# Values estimated by a neural network for materials that may not exist (not calculations)

Task: estimate the ML-r2SCAN+rVV10 result for the (2-1-14) face of Ca2Zn3Te2Se3 [P312, #149].
Answer: predicted gap at face 1.69 eV

Q: What does ML-DFT-r2SCAN give for the (11-1) face of Ca2Mg3W5O20 [P2/c, #13]?
A: The predicted gap at face is 3.64 eV.

Task: estimate the ML-DFT-r2SCAN result for the (01-12) surface of Ba2Sr3Br4F6 [R3m].
Answer: predicted gap at face 5.00 eV

Q: What does ML-DFT-r2SCAN give for the (01-1) face of LuGa7O12 [P-1, #2]?
A: The predicted gap at face is 2.75 eV.

Task: estimate the ML-r2SCAN+U result for the (100) surface of CaNiCl6 [Cmce].
Answer: predicted gap at face 0.62 eV

Task: estimate the ML-DFT-r2SCAN result for the (010) face of NaCuPO4 [Pbca, #61].
Answer: predicted gap at face 1.02 eV

Task: estimate the ML-DFT-r2SCAN result for the (0001) face of W(PO4)2 [P-3m1, #164].
Answer: predicted gap at face 2.09 eV

Task: estimate the ML-r2SCAN+U result for the (010) face of manganese uranate [P2/c, #13].
Answer: predicted gap at face 1.27 eV

Q: What does ML-DFT-r2SCAN give for the (111) surface of MoO3 [P4/nmm]?
A: The predicted gap at face is 0.63 eV.

Task: estimate the ML-DFT-r2SCAN result for the (110) surface of Cs2PO2(AsO4) [C2/c].
Answer: predicted gap at face 4.47 eV

Task: estimate the ML-DFT-r2SCAN result for the (10-11) face of Ba3MgSb2O9 [P-3m1, #164].
Answer: predicted gap at face 1.33 eV

Task: estimate the ML-r2SCAN+rVV10 result for the (110) face of Sr2SnS4 [P2_1/c, #14].
Answer: predicted gap at face 2.19 eV

Task: estimate the ML-DFT-r2SCAN result for the (10-1) surface of C30H24CdN4O8 [P-1].
Answer: predicted gap at face 2.29 eV

Q: What does ML-DFT-r2SCAN give for the (102) face of Mg2BeCdS4 [I-42m, #121]?
A: The predicted gap at face is 3.24 eV.

Task: estimate the ML-DFT-r2SCAN result for the (10-10) face of SrBe2As2 [R32, #155].
Answer: predicted gap at face 1.08 eV

Q: What does ML-DFT-r2SCAN give for the (001) face of Mg2OSe [Pmmn, #59]?
A: The predicted gap at face is 2.87 eV.